ML estimates for known or invented materials (not calculations):

Within ML-HSE, Ag3Be6O6(ScO3) (space group P-62m) is found to have a predicted band gap of 3.07 eV. Rh substituting for Mn (Rh_Mn) in Sr3MnCo3NiO12 (space group R32) was studied in ML-r2SCAN with HSE06 band edges (remark: further charges may be stable), where its transition level above valence band (0/-1) equals 1.68 eV. monolayer ZrS3 on HfSiS was studied in ML-r2SCAN+rVV10, where its unrelaxed work of separation equals 0.31 J/m². Sr3ZnGeN4 (space group P-1) was studied in ML-r²SCAN, where its bulk modulus equals 93 GPa. Within ML-r2SCAN with HSE06 band edges, Si on Se's site in Li2SiSe3 (space group Cmc21) (remark: further charges may be stable) is found to have a transition level above valence band (0/-1) of 2.00 eV. Be6SiC4 (space group P-4m2) was studied in ML-HSE, where its predicted band gap equals 1.46 eV. Within ML-RPBE, the (11-21) surface of HfMnP (space group P-62m) is found to have an adsorption energy of H by RPBE of -1.01 eV. the Ti5B4S3 (11-21) surface (space group P-6m2) was studied in ML-r2SCAN+rVV10, where its work function equals 3.80 eV. Ba2PbC6F5 (space group Amm2) was studied in ML-r²SCAN, where its formation energy equals -1.93 eV/atom. Within ML-r2SCAN+rVV10 with HSE06 band edges, a film of MnPt(001) [P4/mmm] on GaN(11-20) [P63mc] (remark: this method failed a lab check) is found to have an electron barrier of 1.14 eV. Within ML-r2SCAN+rVV10, C14H21NO2S (space group P1) is found to have a formation energy of -0.18 eV/atom. Within ML-r2SCAN+rVV10 with HSE06 band edges, a film of Sb2Te(0001) [P-3m1] on BiOCl(001) [P4/nmm] (remark: this method failed a lab check) is found to have an electron barrier of -0.13 eV. Within ML-HSE, the (22-41) surface of K2SrCaF6 (space group P-62m) (from the bulk band edges) is found to have an ionization potential of 8.63 eV. the Cu2AgGa (102) surface (space group Pmmn) was studied in ML-r²SCAN, where its work function equals 4.52 eV. the Mn6Al2Fe5Si4B2 (210) surface (space group P21/m) was studied in ML-RPBE, where its adsorption energy of Cl by RPBE equals -1.31 eV. Within ML-r²SCAN, the (001) surface of Y4Th2Te5O5 (space group Cmcm) (from the bulk band edges) is found to have an ionization potential of 5.51 eV. Ta3Al9Fe3Ni4 (space group P-3m1) was studied in ML-r²SCAN, where its plasma frequency equals 2.15 eV. an amorphous SiO2/HfO2 stack with an oxide layer whose cations are 50% tantalum and 50% lutetium at a combined areal density of 10.9×10¹⁴ cm⁻² was studied in ML-r²SCAN (remark: a learned potential made the glass; this method failed a lab check; the HfO2 is largely crystalline), where its threshold shift equals -0.075 V. the Tb2Rh3Si (10-11) surface (space group P63/mmc) was studied in ML-r²SCAN, where its work function equals 3.09 eV. Within ML-r2SCAN+rVV10, the eta-carbide-type Ti4Co2O (110) surface is found to have a work function of 3.78 eV. In3CuAu2 (space group Cmmm) was studied in ML-r²SCAN, where its bulk modulus equals 84 GPa. Sr6Cu9Ag3Ge8S4 (space group P-4m2) was studied in ML-r²SCAN, where its shear modulus equals 35.3 GPa. the interface of CaHf0.25Ti0.75O3 with SrHf0.25Ti0.75O3 on a (001) CaTiO3 substrate was studied in an ML model of a dielectric-dependent hybrid + SOC (remark: this method failed a lab check), where its electron barrier from the first layer into the second equals -0.29 eV. Within ML-r2SCAN+rVV10, CaIn2Te4 (space group R-3m) is found to have a shear modulus of 12.7 GPa. As substituting for Zr (As_Zr) in ZrO2 (space group I4/m) was studied in an ML model of the study of a defect (r2SCAN, against HSE06's band edges, with one trapped carrier's self-interaction removed) (remark: further charges may be stable), where its defect's formation energy in mid-gap, under the growth that favours it equals 1.10 eV. Al3Cu on amorphous HfO2 with 4.5 O/nm² between them was studied in ML-r²SCAN (remark: a learned potential made the glass; this method failed a lab check), where its effective work function equals 3.50 eV. Pm2SiO4Se (space group Pbcm) was studied in ML-r2SCAN+U, with HSE06's ε∞, where its static dielectric constant equals 18.2. Within ML-r2SCAN+rVV10 with HSE06 band edges, As2Te3(201) [C2/m] deposited on SrTe(100) [Fm-3m] is found to have a valence offset (film less substrate) of -0.14 eV. Within ML-r²SCAN, 43.2Lu2O3–40SiO2–16.8Ta2O5 glass (mol%) (remark: a learned potential made the glass) is found to have a static dielectric constant of 12.6. Within ML-r²SCAN, an amorphous SiO2–HfO2 dielectric stack incorporating a layer of Ge–Sn–O with cation fractions of 50% Ge and 50% Sn (remark: a learned potential made the glass; this method failed a lab check; the HfO2 is largely crystalline) is found to have a threshold shift of -0.062 V. AmAlMnH6 (space group F-43m) was studied in ML-HSE, where its predicted band gap equals 0.74 eV. La3ScBeS7 (space group P63) (absolute temperature 300 K) was studied in ML-r²SCAN, where its isotopically pure lattice thermal conductivity equals 2.10 W/(m K).